Within ML-r²SCAN with hybrid band edges, 4H-SiC with an a-Ti$_{0.7}$Al$_{0.3}$O$_{1.7}$ overlayer (remark: a learned potential made the glass; this method failed a lab check) is found to have a conduction band offset (Ti$_{0.7}$Al$_{0.3}$O$_{1.7}$ relative to 4H-SiC) of -0.25 eV.
Si with an a-Pr$_{0.6}$Ti$_{0.4}$O$_{1.7}$ overlayer was studied in ML-r²SCAN with hybrid band edges (remark: a learned potential made the glass; this method failed a lab check; 4f levels left out), where its conduction band offset (Pr$_{0.6}$Ti$_{0.4}$O$_{1.7}$ relative to Si) equals 1.40 eV.
Within ML-r²SCAN with hybrid band edges, InAlAs$_2$ with an a-HfNiO$_3$ overlayer (remark: a learned potential made the glass; this method failed a lab check) is found to have a conduction band offset (HfNiO$_3$ relative to InAlAs$_2$) of 1.54 eV.
Within ML-r²SCAN with hybrid band edges, monolayer MoS$_2$ with an a-Al$_{0.8}$Dy$_{0.2}$O$_{1.5}$ overlayer (remark: a learned potential made the glass; this method failed a lab check; 4f levels left out) is found to have a conduction band offset (Al$_{0.8}$Dy$_{0.2}$O$_{1.5}$ relative to MoS$_2$) of 2.61 eV.
Within ML-r²SCAN with hybrid band edges, monolayer WS$_2$ with an a-Sc$_{0.9}$Mg$_{0.1}$O$_{1.45}$ overlayer (remark: a learned potential made the glass; this method failed a lab check) is found to have a conduction band offset (Sc$_{0.9}$Mg$_{0.1}$O$_{1.45}$ relative to WS$_2$) of 2.52 eV.
monolayer MoS$_2$ with an a-Sn$_{0.6}$Nb$_{0.4}$O$_{2.2}$ overlayer was studied in ML-r²SCAN with hybrid band edges (remark: a learned potential made the glass; this method failed a lab check), where its conduction band offset (Sn$_{0.6}$Nb$_{0.4}$O$_{2.2}$ relative to MoS$_2$) equals -0.22 eV.
AlGaAs$_2$ with an a-Zr$_{0.6}$Ta$_{0.4}$O$_{2.2}$ overlayer was studied in ML-r²SCAN with hybrid band edges (remark: a learned potential made the glass; this method failed a lab check), where its conduction band offset (Zr$_{0.6}$Ta$_{0.4}$O$_{2.2}$ relative to AlGaAs$_2$) equals 0.62 eV.
monolayer WSe$_2$ with an a-Ho$_{0.8}$Er$_{0.2}$O$_{1.5}$ overlayer was studied in ML-r²SCAN with hybrid band edges (remark: a learned potential made the glass; this method failed a lab check; 4f levels left out), where its conduction band offset (Ho$_{0.8}$Er$_{0.2}$O$_{1.5}$ relative to WSe$_2$) equals 2.56 eV.